Estimated by a model fitted to DFT

crystal, space group, case, method, result
aluminium nitride, -, defect pair of Fe incorporated on the Al sublattice and As incorporated on the N sublattice, estimated HSE06, binding energy (positive if they attract) (Fermi level at the conduction band's bottom) 0.52 eV
β-gallia, C2/m, defect pair of a Ni interstitial defect and Ca incorporated on the Ga sublattice, estimated HSE06, binding energy (positive if they attract) (Fermi level at mid-gap) 1.1 eV
4H-SiC, P63mc, Be on Si's site next to O on Si's site, ML-predicted HSE06, binding energy (positive if they attract) (between neutral defects) 2.89 eV
gallium(III) nitride, -, defect pair of Sr incorporated on the Ga sublattice and Ge incorporated on the Ga sublattice, ML-predicted HSE06, binding energy (positive if they attract) (Ge_Ga(+1) + Sr_Ga(0) → Ge_Ga–Sr_Ga(+1)) 0.28 eV
monoclinic zirconium oxide, -, defect pair of a Cr interstitial defect and Ca incorporated on the Zr sublattice, surrogate HSE06, binding energy (positive if they attract) (Ca_Zr(-2) + Cr_i(-1) → Ca_Zr–Cr_i(-3)) -0.03 eV
theta-aluminium oxide, C2/m, defect pair of Ge incorporated on the Al sublattice and Ge incorporated on the Al sublattice, ML-HSE06, binding energy (positive if they attract) (Ge_Al(-1) + Ge_Al(+1) → Ge_Al–Ge_Al(0)) 0.7 eV
baddeleyite-type hafnium dioxide, -, defect pair of Sc incorporated on the Hf sublattice and Re incorporated on the Hf sublattice, estimated HSE06, binding energy (positive if they attract) (Fermi level at the conduction band's bottom) -0.47 eV
elemental silicon, -, defect pair of a Cr interstitial defect and a substitutional Bi impurity, estimated HSE06, binding energy (positive if they attract) (Fermi level at mid-gap) -0.27 eV